Estimated by a model fitted to DFT

At the surrogate r2SCAN+rVV10 level, bcc Cr(111) on hexagonal Co(0001) shows an interfacial work of separation of 4.3 J/m².

According to surrogate r2SCAN+rVV10, rhombohedral Ti8C5(0001) on cubic LaPt2(111) has an interfacial work of separation of 3.4 J/m².

According to surrogate r2SCAN+rVV10, β-W(100) on orthorhombic Ir2Si(100) has an interfacial work of separation of 6 J/m².

According to surrogate r2SCAN+rVV10, cubic LaN(100) on orthorhombic La3TaO7(001) has an interfacial work of separation of 2 J/m².